# Surrogate-model predictions for possibly hypothetical materials

Task: estimate the ML-r2SCAN result for amorphous Co48B27Fe25 (remark: a learned potential made the glass).
Answer: formation energy relative to the pure elements -0.02 eV per atom

Task: estimate the ML-r2SCAN result for a neutral vacancy on the nitrogen sublattice in La₃N₆NbY₂ in C2/m (μ_N at the N-rich limit).
Answer: formation enthalpy 3.43 eV